1. 1L α-In₂Se₃ (tetrahedral In down)/As(011̄2): ML-r2SCAN+rVV10 with HSE06 band edges (remark: this method failed a lab check) electron barrier 0.53 eV
2. 1L PdSe₂/RuAl(110): ML-r2SCAN+rVV10 with HSE06 band edges (remark: this method failed a lab check) electron barrier 1.00 eV
3. 1L WSSe (S side down)/Ir(111): ML-r2SCAN+rVV10 with HSE06 band edges (remark: this method failed a lab check) electron barrier 0.75 eV
4. 1L BiOCl/Ti(112̄0): ML-r2SCAN+rVV10 with HSE06 band edges (remark: this method failed a lab check) electron barrier 0.11 eV
5. 1L SnSe₂/Pt(110): ML-r2SCAN+rVV10 with HSE06 band edges (remark: this method failed a lab check) electron barrier 0.12 eV
6. 1L WSi₂N₄/1T-TaSe₂: ML-r2SCAN+rVV10 with HSE06 band edges (remark: this method failed a lab check) electron barrier 2.01 eV
7. 1L SnO/graphite: ML-r2SCAN+rVV10 with HSE06 band edges (remark: this method failed a lab check) electron barrier 2.38 eV
8. monolayer PdS2 on TiS2: ML-r2SCAN+rVV10 with HSE06 band edges (remark: this method failed a lab check) electron barrier 1.59 eV